{"formula": "zinc beryllium telluride (ZnBeTe2)", "sg": "Cmmm, orthorhombic", "xc": "ML-r2SCAN+rVV10", "me* [m0]": 0.38}
{"formula": "thallium strontium iodide (Tl2Sr3I8)", "sg": "C2/m, monoclinic", "xc": "ML-r2SCAN+rVV10", "me* [m0]": 0.72}
{"formula": "Sr2Y2HfZrO9", "sg": "P2_1/c, monoclinic", "xc": "ML-r²SCAN", "me* [m0]": 0.91}
{"formula": "BaEuMgSbAs", "sg": "Cmc2_1, orthorhombic", "xc": "ML-r2SCAN+rVV10", "me* [m0]": 0.41}
{"formula": "Ca2SCl2", "sg": "P-3, trigonal", "case": "carriers: electrons", "xc": "ML-HSE06 with spin-orbit coupling where it matters, over all directions", "me* [m0]": 0.94}
{"formula": "yttrium palladium fluoride (YPdF5)", "sg": "P-1, triclinic", "xc": "ML-r²SCAN", "me* [m0]": 4.8}
{"formula": "cesium silver neptunium telluride (Cs2Ag2NpTe4)", "sg": "P3_2, trigonal", "xc": "ML-r2SCAN+rVV10", "me* [m0]": 6.7}
{"formula": "caesium calcium iodide", "sg": "P4/mbm, tetragonal", "xc": "ML-r2SCAN+rVV10", "me* [m0]": 0.69}
{"formula": "MgTePb2WO9", "sg": "Cmcm, orthorhombic", "xc": "ML-r2SCAN+rVV10", "me* [m0]": 0.88}
{"formula": "Nb2SeSBr2", "sg": "Imm2, orthorhombic", "xc": "ML-r²SCAN", "me* [m0]": 1.55}
{"formula": "actinium gallium tin oxide (Ac3Ga5SnO14)", "sg": "P321, trigonal", "xc": "ML-r²SCAN", "me* [m0]": 0.36}
{"formula": "SrY3Sn3Te3Br11", "sg": "Pnma, orthorhombic", "xc": "ML-r2SCAN+rVV10", "me* [m0]": 0.82}
{"formula": "FrSbS3", "sg": "Immm, orthorhombic", "xc": "ML-r2SCAN+rVV10", "me* [m0]": 0.84}
{"formula": "cubic KRb2CrF6", "xc": "ML-r²SCAN", "me* [m0]": 5.6}
{"formula": "TlBiP2Se6", "sg": "P21/c", "xc": "ML-r2SCAN+rVV10", "me* [m0]": 0.72}
{"formula": "praseodymium(III) formate", "sg": "R3m, rhombohedral", "xc": "ML-r²SCAN", "me* [m0]": 1.51}